Surrogate-model predictions

When TiAl (101) in contact with ZrSiO₄ (101) is calculated with ML-estimated r2SCAN+rVV10 (remark: this method failed a lab check: a work of adhesion's change between two substrates), the work of separation is 1.7 J/m².
We ran ML-estimated r2SCAN+rVV10 on Cmcm Sr2Ta2O7(010) on I4/mmm Sr3Ti2O7(001) and found that its work of separation is 1.1 J/m².
We ran ML-estimated r2SCAN+rVV10 on cubic K (110)/monoclinic Pd₇Se₂ (001) and found that its work of separation is 1.5 J/m².
We ran ML-estimated r2SCAN+rVV10 on P63/mmc Hf(0001) on I4/mcm AgAuF4(100) (remark: this method failed a lab check: work of separation) and found that its work of separation is 7.1 J/m².
When hexagonal Cr₂AlC (0001)/cubic InTe (100) is calculated with ML-estimated r2SCAN+rVV10, the work of separation is 2.5 J/m².
We ran ML-estimated r2SCAN+rVV10 on Fm-3m PbTe(100) on Immm Rb2PtS2(001) and found that its work of separation is 0.3 J/m².
When Fm-3m TiC(100) on Cmcm HfGe2(021) is calculated with ML-estimated r2SCAN+rVV10, the work of separation is 1.8 J/m².
When Rh (001) in contact with LiF (001) is calculated with ML-estimated r2SCAN+rVV10 (remark: this method failed a lab check: a work of adhesion's change between two substrates), the work of separation is 0.5 J/m².
We ran ML-estimated r2SCAN+rVV10 on trigonal SrSb₂O₆ (11-20)/trigonal Ge₂As₂Te₅ (0001) and found that its work of separation is 0.4 J/m².
When AgMg (110) in contact with B-terminated HfB₂ (0001) is calculated with ML-estimated r2SCAN+rVV10 (remark: this method has passed no lab check, and failed one on pairs that react), the work of separation is 3.1 J/m².
We ran ML-estimated r2SCAN+rVV10 on P-62m Pd2Si(11-21) on P-3m1 SrZn2P2(0001) (remark: this method failed a lab check: work of separation) and found that its work of separation is 1.4 J/m².
We ran ML-estimated r2SCAN+rVV10 on Fm-3m LaSe(100) on Fm-3m MgSe(100) (remark: this method failed a lab check: work of separation) and found that its work of separation is 0.7 J/m².
We ran ML-estimated r2SCAN+rVV10 on cubic PtIn₂ (111)/cubic ZrRu (111) and found that its work of separation is 4.2 J/m².
When cubic KI (110)/monoclinic TiS₃ (10-1) is calculated with ML-estimated r2SCAN+rVV10, the work of separation is 0.3 J/m².
When hexagonal Ru (0001)/hexagonal CuS (0001) is calculated with ML-estimated r2SCAN+rVV10, the work of separation is 2.7 J/m².
We ran ML-estimated r2SCAN+rVV10 on Fd-3m C(110) on I4/mcm Ba3SiO5(112) and found that its work of separation is 0.5 J/m².